formula, space group, case, method, remark, result
rhombohedral Sb3As6TeO24, "R3, No. 146", -, ML-DFT (r2SCAN), without LO-TO splitting, highest Γ-point phonon frequency 932 cm^-1
monoclinic ZrNb2B6, "C2/m, No. 12", -, ML-r²SCAN+rVV10, -, estimated electronic band gap 0.00 eV
"In0.0625Ga0.9375As/In0.5Ga0.5As heterojunction, coherently strained to (001)-oriented GaAs", -, -, ML-HSE06 with spin–orbit coupling, this method failed a lab check, valence-band edge of In0.0625Ga0.9375As above that of In0.5Ga0.5As -0.15 eV
orthorhombic ScHf6CeIr16(010) surface, "Cmm2, No. 35", -, ML-RPBE, -, S adsorption energy (RPBE) -2.21 eV
crystalline TaN–amorphous SiO2 interface, -, -, ML-DFT (r2SCAN), a learned potential made the glass; this method failed a lab check, "Φm,eff 4.78 eV"
tetragonal S2O5F2, "P-421c, No. 114", -, ML-DD-r²SCANH, -, estimated electronic band gap 11.26 eV
amorphous Sb50Ta50 oxide, -, -, ML-DFT (r2SCAN), a learned potential made the glass, energy of formation -2.30 eV/atom
MgCr2O4, I41/amd, at 300 K, ML-r²SCAN+U, -, isotopically pure lattice thermal conductivity 45 W/mK
Bi2MgZrO6, P21/c, -, ML-DFT (r2SCAN), -, me* 0.70 mₑ
monoclinic La2B3C3N8, "Cm, No. 8", -, ML-DFT (LDA), -, estimated electronic band gap 0.00 eV
Tl(0001) coating on Zr-ended CaZrO3(010), -, -, ML-r²SCAN+rVV10 with HSE06 band edges, -, ΦBn 1.99 eV
amorphous Ge40Se19Te23S18, -, -, ML-r²SCAN with HSE06's shift, a learned potential made the glass; this method failed a lab check, estimated optical band gap Eg from the Tauc plot 0.86 eV
tetragonal GdScSIBr, "P4/mmm, No. 123", -, ML-r²SCAN+rVV10, -, estimated electronic band gap 0.00 eV
monoclinic Ti4B4Mo2As2O25, "C2/m, No. 12", -, ML-hybrid DFT (HSE06), -, estimated electronic band gap 3.74 eV
zinc-blende ZnTe(110)/cubic InSb(110) stack, -, -, ML-r²SCAN+rVV10 with HSE06 band edges, -, valence-band edge of ZnTe above that of InSb -0.66 eV
amorphous Zr46Pd23Ti20Mg11, -, -, ML-DFT (r2SCAN), a learned potential made the glass; the modulus is about 15% above a fully relaxed glass's, E 73 GPa
Fm-3m Ag(111) on Fddd RuGa2(010), -, -, ML-r²SCAN+rVV10, this method failed a lab check, work per unit area to separate the interface into two free surfaces 2.38 J m-2
In0.8125Ga0.1875As0.8125Sb0.1875/In0.3125Ga0.6875Sb on GaSb(001), -, -, ML-HSE06 with spin–orbit coupling, this method failed a lab check, valence-band edge of In0.8125Ga0.1875As0.8125Sb0.1875 above that of In0.3125Ga0.6875Sb -0.51 eV
tetragonal Ag5(PO4)Se, "P4/nmm, No. 129", -, ML-DFT (PBEsol), -, elastic shear modulus 22.5 GPa
amorphous La76Hf13Si11 oxynitride with 50% N, -, -, ML-r²SCAN with HSE06's shift, a learned potential made the glass; this method failed a lab check, estimated optical band gap Eg from the Tauc plot 2.95 eV
cubic Rh4InBi12, "Im-3, No. 204", -, ML-DFT (r2SCAN), -, free-carrier plasma frequency 2.60 eV
amorphous Ga19Te54S27, -, -, ML-r²SCAN+rVV10, a learned potential made the glass, formation energy E_f -0.23 eV/atom
orthorhombic Sr2PdO3(001)/cubic SiC2N4(110) stack, -, -, ML-r²SCAN+rVV10 with HSE06 band edges, -, valence-band edge of Sr2PdO3 above that of SiC2N4 2.02 eV
monoclinic K2HgSnTe3Se, "Cm, No. 8", -, ML-r²SCAN+rVV10, -, valence-band hole effective mass 0.68 mₑ